Estimates for ideal, clean interfaces

Ce(001) on CaTiO3(001) (orthorhombic perovskite structure) by ML-r2SCAN+rVV10 (remark: this method failed a lab check: a work of adhesion's change between two substrates) => work of separation 2.03 J/m²